ML-DFT-r2SCAN predicts that a neutral selenium vacancy (V_Se) in Cr2SnSe5 (Cmc21, No. 36) (Se-rich) has a ΔE_f of 1.7 eV.
ML-r²SCAN+rVV10 with HSE06 band edges gives an Al (100) contact to tetragonal GeO2 (110), fit 3 (remark: this method failed a lab check) a φ_Bn of 0.2 eV.
ML-DFT-r2SCAN gives Sr6Be2FeSi6Ru3 (P-4m2) a bulk modulus B_0 of 48 GPa.
ML-r²SCAN, quasi-harmonic to first order predicts that ZrTiGe (P-62m, No. 189) has an α_V/3 at 300 K (r2SCAN) of 8 10⁻⁶/K.
ML-DFT-r2SCAN predicts that the Ta6Nb5Co (001) surface (Immm, No. 71) has a surface energy of 2.4 J m⁻².
ML-DFT-r2SCAN predicts that ErZn4Pt10 (P63mc, No. 186) (remark: 4f levels left out) has a predicted energy gap of 0.0 eV.
ML-r²SCAN+rVV10 gives glassy 57.5Al2O3–42.5BaO (mol%) (remark: a learned potential made the glass) a tensile modulus of 81 GPa.
ML-r²SCAN+rVV10 gives the (001) surface of Y8Sc7CrO24 (P-1) a surface energy of 1.7 J m⁻².
ML-DFT-r2SCAN gives the PtY/HfO2 interface (remark: a learned potential made the glass; this method failed a lab check) a gate electrode EWF of 3.4 eV.
ML-DFT-r2SCAN gives Lu24Ga7Ge (P63/mmc) a free-carrier plasma frequency of 1.5 eV.
ML-HSE06+SOC predicts that the Ge0.90625Si0.09375/In0.125Al0.625Ga0.25P heterojunction, (110) orientation, at the in-plane lattice constant of Zn0.1875Mg0.8125S (remark: this method failed a lab check) has a valence band offset of the first layer with respect to the second layer of 1.4 eV.
ML-DFT-r2SCAN gives La2Sc2Te2W3N4 (I4/mmm) a G of 55 GPa.